{"compound": "Hf4N", "space_group": "Pm-3m", "system": "(221) surface", "method": "ML-PBEsol", "surface formation energy [J/m²]": 2.23}
{"compound": "Ga₄TiO₈", "space_group": "C2/m, #12", "method": "ML-r2SCAN", "r2SCAN electronic dielectric constant": 4.15}
{"compound": "Ge3TeS2", "space_group": "P3m1", "method": "ML-HSEsol", "estimated energy band gap [eV]": 0.75}
{"compound": "BaGaPd3PtTl2In2", "space_group": "P-3", "system": "(01-11) surface", "method": "ML-PBEsol", "surface formation energy [J/m²]": 0.76}